NaSnBr3 [R3c] by ML-r²SCAN+rVV10 → hole effective mass 1.12 m_e